Machine-learning estimates for real and hypothetical materials (not simulated directly).

formula & space group & case & method & remark & result \\
\hline
tetragonal Mn3Ba3As8Se12 & I-4m2 & - & ML-r2SCAN+rVV10 & - & hole mass 4 m_e \\
orthorhombic GaLaO3 & Pnma & - & ML-r²SCAN & - & mean linear thermal expansion at 300 K 9 ppm/K \\
tetragonal Pd3NbZr4 & P4/mmm & - & ML-r²SCAN & - & bulk modulus 140 GPa \\
SrCu2TiS4 & I222 & (010) surface, from the bulk band edges & ML-HSE06 & - & ionization energy 5.5 eV \\
non-crystalline S49Se38Si13 & - & - & ML-HSE06 & a learned potential made the glass & predicted gap without tail states 2.8 eV \\
monoclinic ZrCuO3 & P21/m & - & ML-r²SCAN & without LO-TO splitting & top optical phonon 717 cm-1 \\
orthorhombic In2RhNd & Cmcm & neutral V_Nd center, neodymium chemical potential at its upper limit & ML-r²SCAN & - & defect formation energy 3.0 eV \\
MoO2 & P63/mmc & neutral O vacancy, O-rich & ML-r2SCAN+rVV10 & - & defect formation energy 4.5 eV \\